Learned estimates of DFT results for known or invented materials.

Calculations on a Tl(0001) contact to 1L SnSe with ML-r2SCAN+rVV10 with HSE06 band edges (remark: this method failed a lab check) yield an electron barrier of 0.46 eV.

Calculations on a Pd(110) contact to 1L α-In2Se3 (octahedral In down) with ML-r2SCAN+rVV10 with HSE06 band edges (remark: this method failed a lab check) yield an electron barrier of -0.22 eV.

Calculations on an Al(111) contact to 1L PtSe2 with ML-r2SCAN+rVV10 with HSE06 band edges (remark: this method failed a lab check) yield an electron barrier of 0.83 eV.

Calculations on monolayer PbI2 on Ru(0001) with ML-r2SCAN+rVV10 with HSE06 band edges (remark: this method failed a lab check) yield an electron barrier of 0.02 eV.

With ML-r2SCAN+rVV10 with HSE06 band edges, we obtain for a VTe2 contact to 1L GaSe (remark: this method failed a lab check) an electron barrier of 1.42 eV.

With ML-r2SCAN+rVV10 with HSE06 band edges, we obtain for a VTe2 contact to 1L PtTe2 (remark: this method failed a lab check) an electron barrier of 0.75 eV.

Calculations on monolayer h-BN on Pd(111) with ML-r2SCAN+rVV10 with HSE06 band edges (remark: this method failed a lab check) yield an electron barrier of 3.26 eV.

With ML-r2SCAN+rVV10 with HSE06 band edges, we obtain for a TaN(100) contact to 1L SnO (remark: this method failed a lab check) an electron barrier of 1.52 eV.

With ML-r2SCAN+rVV10 with HSE06 band edges, we obtain for a Bi(0001) contact to 1L HfSe2 (remark: this method failed a lab check) an electron barrier of 0.19 eV.

Calculations on a ZrSiTe contact to 1L Sb2Te3 with ML-r2SCAN+rVV10 with HSE06 band edges (remark: this method failed a lab check) yield an electron barrier of 0.39 eV.

Calculations on a Tl(0001) contact to 1L HfS2 with ML-r2SCAN+rVV10 with HSE06 band edges (remark: this method failed a lab check) yield an electron barrier of 0.23 eV.

Calculations on a Sb(0001) contact to 1L MoSSe (Se side down) with ML-r2SCAN+rVV10 with HSE06 band edges (remark: this method failed a lab check) yield an electron barrier of 0.51 eV.

Calculations on a Cu(100) contact to 1L HfS2 with ML-r2SCAN+rVV10 with HSE06 band edges (remark: this method failed a lab check) yield an electron barrier of 0.29 eV.

Calculations on a TaSe2 contact to 1L Bi2Te3 with ML-r2SCAN+rVV10 with HSE06 band edges (remark: this method failed a lab check) yield an electron barrier of 0.32 eV.

Calculations on a Cu3Au(111) contact to 1L PtS2 with ML-r2SCAN+rVV10 with HSE06 band edges (remark: this method failed a lab check) yield an electron barrier of 0.96 eV.

With ML-r2SCAN+rVV10 with HSE06 band edges, we obtain for monolayer TiS3 on Pt(110) (remark: this method failed a lab check) an electron barrier of 0.23 eV.

Calculations on a VS2 contact to 1L PbI2 with ML-r2SCAN+rVV10 with HSE06 band edges (remark: this method failed a lab check) yield an electron barrier of 1.37 eV.

Calculations on a RuO2(110) contact to 1L SnS with ML-r2SCAN+rVV10 with HSE06 band edges (remark: this method failed a lab check) yield an electron barrier of 1.25 eV.

With ML-r2SCAN+rVV10 with HSE06 band edges, we obtain for a CuZn(110) contact to 1L PtTe2 (remark: this method failed a lab check) an electron barrier of 0.75 eV.

With ML-r2SCAN+rVV10 with HSE06 band edges, we obtain for a NbN(100) contact to 1L GaS (remark: this method failed a lab check) an electron barrier of 0.33 eV.

With ML-r2SCAN+rVV10 with HSE06 band edges, we obtain for a HfSiS contact to 1L InSe (remark: this method failed a lab check) an electron barrier of 0.63 eV.

Calculations on an Ir(111) contact to 1L ZrS2 with ML-r2SCAN+rVV10 with HSE06 band edges (remark: this method failed a lab check) yield an electron barrier of 0.67 eV.

With ML-r2SCAN+rVV10 with HSE06 band edges, we obtain for monolayer PdS2 on TiSe2 (remark: this method failed a lab check) an electron barrier of 1.34 eV.

With ML-r2SCAN+rVV10 with HSE06 band edges, we obtain for monolayer PtTe2 on Rh(111) (remark: this method failed a lab check) an electron barrier of 1.06 eV.